ML-r2SCAN predicts that the neutral Na vacancy (V_Na) in Na(H₃PO₄)(H₂PO₄) (P2₁/c) (sodium chemical potential at its upper limit) has an E_form of 6.25 eV. ML-r2SCAN gives the neutral Zr vacancy (V_Zr) in Zr₂₀Si₁₃ (P2/m) (zirconium chemical potential at its upper limit) an E_form of 2.10 eV. ML-r2SCAN+rVV10 predicts that the neutral Se vacancy (V_Se) in Na₄ZrSe₃ (C2/m) (selenium chemical potential at its upper limit) has an E_form of 4.37 eV. ML-r2SCAN gives a neutral Te vacancy in Mg18VSi4Te16Se (R3m) (Te-rich) an E_form of 3.51 eV. ML-r2SCAN predicts that the neutral Ni vacancy (V_Ni) in Ti₃HgNi (R3̄c) (nickel chemical potential at its upper limit) has an E_form of 2.05 eV. ML-r2SCAN gives the neutral Sc vacancy (V_Sc) in YCu₂ScO₄ (P3̄m1) (scandium chemical potential at its upper limit) an E_form of 10.87 eV. ML-r2SCAN gives a neutral Al vacancy in Al2GeO5 (Pnnm) (Al-rich) an E_form of 12.98 eV. ML-r2SCAN predicts that the neutral Cu vacancy (V_Cu) in ScCu₄Al (F4̄3m) (copper chemical potential at its upper limit) has an E_form of 1.28 eV. ML-r2SCAN gives the neutral Mn vacancy (V_Mn) in MnIrAl₅ (P4/mmm) (manganese chemical potential at its upper limit) an E_form of 0.80 eV. ML-r2SCAN predicts that the neutral Ir vacancy (V_Ir) in Ir₁₉Ag₁₈Si₂₄ (I4/mmm) (iridium chemical potential at its upper limit) has an E_form of 0.47 eV. ML-r2SCAN predicts that a neutral Si vacancy in GeSi (F-43m) (Si-rich) has an E_form of 3.26 eV. ML-r2SCAN predicts that the neutral O vacancy (V_O) in Ta₆SbO₁₂ (R3̄) (oxygen chemical potential at its upper limit) has an E_form of 5.15 eV. ML-r2SCAN predicts that a neutral Li vacancy in Cs4Li3TaAs4 (I-42m) (Li-rich) has an E_form of 1.81 eV. ML-r2SCAN predicts that a neutral Sr vacancy in Sr6Al7O16 (I-43d) (Sr-rich) has an E_form of 2.06 eV. ML-r2SCAN predicts that the neutral Zn vacancy (V_Zn) in ZnSn₇ (P4̄3m) (zinc chemical potential at its upper limit) has an E_form of 0.93 eV. ML-r2SCAN gives the neutral As vacancy (V_As) in Mg₃Ni₇As₄ (C2/m) (arsenic chemical potential at its upper limit) an E_form of 2.32 eV.